Estimated by a model fitted to DFT

## P4/mmm FeNi(100) on P3121 GeO2(10-11)
ML-r2SCAN+rVV10 results
remark: this method failed a lab check: work of separation
work of separation per unit area: 2.37 J m-2